According to ML-r2SCAN meta-GGA, YC2/β-Ga2O3(-201) has an interface energy E_int of -2.93 J m⁻².
At the ML-r2SCAN meta-GGA level, Hf4CuSi4/CdSe(10-10) shows an interface energy E_int of 0.25 J m⁻².
At the ML-r2SCAN meta-GGA level, ZrNi/InAlAs2(110) shows an interface energy E_int of 0.04 J m⁻².
At the ML-r2SCAN meta-GGA level, LaPb3/GaAs(110) shows an interface energy E_int of 0.13 J m⁻².
At the ML-r2SCAN meta-GGA level, PtGe2 on c-BN(001) shows an interface energy E_int of 4.56 J m⁻².
According to ML-r2SCAN meta-GGA, Ti3Au/ZnO(000-1) has an interface energy E_int of -3.98 J m⁻².
At the ML-r2SCAN meta-GGA level, WNi4 on AlGaSb2(001) shows an interface energy E_int of 0.48 J m⁻².
At the ML-r2SCAN meta-GGA level, PtBi2/Ga2AsP(001) shows an interface energy E_int of 0.86 J m⁻².
At the ML-r2SCAN meta-GGA level, LuSi/Ge(001) shows an interface energy E_int of 0.31 J m⁻².
According to ML-r2SCAN meta-GGA, ScPt/O-terminated diamond(110) has an interface energy E_int of -3.27 J m⁻².
According to ML-r2SCAN meta-GGA, TaC on AlGaN2(000-1) has an interface energy E_int of -0.28 J m⁻².
According to ML-r2SCAN meta-GGA, Ti2Pd3/GaN(0001) has an interface energy E_int of 0.69 J m⁻².